Estimated by a model fitted to DFT

* Zr5Si3(0001) (P63/mcm)/NiAl(111) (Pm-3m) stack: estimated r2SCAN+rVV10 work of separation 3.7 J/m^2
* Zr2InN(0001) (P63/mmc)/Li2O(111) (Fm-3m) stack: estimated r2SCAN+rVV10 (remark: this method failed a lab check: work of separation) work of separation 1.16 J/m^2
* LaRh2(110) (Fd-3m)/Au(110) (Fm-3m) stack: estimated r2SCAN+rVV10 work of separation 3.08 J/m^2
* TaTe2(20-1) (C2/m)/Hf3Si2(110) (P4/mbm) stack: estimated r2SCAN+rVV10 work of separation 2.47 J/m^2